Estimates, from a fitted model

For each compound: ML-estimated fundamental gap [eV]; ML-estimated thermal conductivity [W/(cm K)]; ML-estimated Hill shear modulus [GPa]; ML-estimated volume per atom V₀ [Å³ per atom]; ML-estimated formation enthalpy per atom [eV/atom]
Ta0.5Hf0.5N0.56O1.44 [No. 14], 2.4 0.0389 120 11.3 -2.88
Li2Al2GeS6, 3.8 0.0273 20 21 -1.18
BaAlCuSe3 [No. 63], 2.5 0.0087 23 25 -1.37
Pd6Br7, 1.3 0.060 11 24 -0.40
LaGd3S6 [P21/m], 2.2 0.0132 35 24 -2.37
SrZrPtO4, 2.2 0.0318 65 13.4 -2.71
Cd0.96Be0.04In2SnAs4, 0.31 0.056 27 28 -0.21
Ag0.7K0.3AlO2, 3.4 0.0303 37 13.9 -2.39
Zn0.85Mg0.15C4N6, 5.2 0.0445 7.5 15.6 0.26
Sc1.7Ga0.3O3, 5.8 0.070 80 11.6 -3.68
SbSe0.4Te0.6Br, 1.5 0.0072 11 31 -0.38
F0.03As1.97S3, 2.5 0.0175 11 24 -0.19
Ba0.21Sr0.79TiO3, 3.3 0.0472 100 12.1 -3.46
SnSe0.98S0.02, 0.9 0.0142 19 27 -0.45
La3TmSe6, 1.3 0.0097 30 27 -2.20
Cs5NbO5 [No. 15], 3.3 0.0068 10 25 -2.10
Cu1.99Ag0.04Zn1.04Ge0.66Si0.31Se4, 1.5 0.0176 28 22 -0.46
CdAlSbTe, 1.8 0.0369 21 31 -0.39
In0.17Ga0.7As0.3P0.83, 1.7 0.0484 43 22 -0.43
Ba2Nb2O7, 3.8 0.0130 54 14.5 -3.18
Na2PdI6, 1.2 0.0092 4.6 36 -0.70
Sr2ZnPd2(SO)2, 1.6 0.0267 39 16.7 -1.66
Co1.85Mg1.15O4 [No. 227], 2.1 0.115 90 9.5 -1.95
Sc2BaCd2Te5Se, 1.1 0.0060 19 31 -1.22